Estimated by a model fitted to DFT

{"formula": "monoclinic HfO2", "sg": "P21/c", "case": "C on O's site next to W on Hf's site", "xc": "ML-estimated DFT-HSE06", "remark": "shallow levels aren't counted", "(2-/-) thermodynamic transition level above the valence band edge [eV]": 4.77}
{"formula": "4H-SiC", "sg": "P63mc", "case": "Mg on Si's site next to interstitial N", "xc": "ML-estimated DFT-HSE06", "pairing energy for (Mg_Si-Nᵢ) (q = +1) formed from Mg_Si (q = 0) + Nᵢ (q = +1) (> 0 is attractive) [eV]": 2}
{"formula": "aluminum nitride", "case": "Zr-for-Al substitution neighboring Cr in an interstitial position", "xc": "estimated DFT-HSE06", "remark": "shallow levels aren't counted", "(2+/3+) thermodynamic transition level above the valence band edge [eV]": 1.17}
{"formula": "zinc oxide", "case": "C in an interstitial position neighboring N in an interstitial position", "xc": "ML-estimated DFT-HSE06", "pairing energy for neutral defects (> 0 is attractive) [eV]": 2.27}
{"formula": "cubic Y2O3", "sg": "Ia-3", "case": "C on Y's site next to P on O's site", "xc": "ML-DFT-HSE06", "pairing energy for (C_Y-P_O) (q = -2) formed from C_Y (q = -1) + P_O (q = -1) (> 0 is attractive) [eV]": 2.16}
{"formula": "carbon", "sg": "Fd3̄m", "case": "F substitutional neighboring a Mg substitutional", "xc": "estimated DFT-HSE06", "pairing energy for E_F at the CBM (> 0 is attractive) [eV]": 3.15}
{"formula": "zirconia", "sg": "P4₂/nmc", "case": "migration of the Ti interstitial, tetragonal, neutral charge state", "xc": "ML-estimated DFT-r2SCAN", "migration barrier [eV]": 1.87}
{"formula": "alumina", "sg": "C2/m", "case": "migration of the Ta interstitial, θ-phase, 1+ charge state", "xc": "ML-DFT-r2SCAN", "migration barrier [eV]": 1.05}
{"formula": "cubic Sc2O3", "sg": "Ia-3", "case": "I on O's site next to interstitial K", "xc": "surrogate DFT-HSE06", "remark": "shallow levels aren't counted", "(2+/3+) thermodynamic transition level above the valence band edge [eV]": 0.45}
{"formula": "gallium arsenide", "case": "Ni-for-Ga substitution neighboring a S-for-As substitution", "xc": "estimated DFT-HSE06", "pairing energy for E_F at midgap (> 0 is attractive) [eV]": 0.53}
{"formula": "gallium nitride", "case": "Nb-for-Ga substitution neighboring a S-for-N substitution", "xc": "estimated DFT-HSE06", "pairing energy for (Nb_Ga-S_N) (q = +2) formed from Nb_Ga (q = +1) + S_N (q = +1) (> 0 is attractive) [eV]": -0.42}
{"formula": "2H-molybdenum disulfide", "sg": "P6₃/mmc", "case": "Mo vacancy neighboring Mn in an interstitial position", "xc": "ML-estimated DFT-HSE06", "pairing energy for neutral defects (> 0 is attractive) [eV]": 4.21}
{"formula": "sinoite (disilicon dinitride oxide)", "case": "B-for-Si substitution neighboring a Sb-for-Si substitution", "xc": "estimated DFT-HSE06", "remark": "shallow levels aren't counted", "(2-/0) thermodynamic transition level above the valence band edge [eV]": 4.57}
{"formula": "HfZrO4", "sg": "Pc", "case": "B on Zr's site next to interstitial N, an ordered alloy", "xc": "ML-predicted DFT-HSE06", "pairing energy for (B_Zr-Nᵢ) (q = +2) formed from B_Zr (q = 0) + Nᵢ (q = +2) (> 0 is attractive) [eV]": 3.05}
{"formula": "bixbyite In2O3", "sg": "Ia-3", "case": "Al on In's site next to Li on In's site", "xc": "surrogate DFT-HSE06", "remark": "shallow levels aren't counted", "(2-/-) thermodynamic transition level above the valence band edge [eV]": 1.48}
{"formula": "zincblende Si₀.₅Ge₀.₅", "case": "P-for-Ge substitution neighboring Ni in an interstitial position, an ordered alloy", "xc": "ML-DFT-HSE06", "remark": "shallow levels aren't counted", "(0/+) thermodynamic transition level above the valence band edge [eV]": 1.02}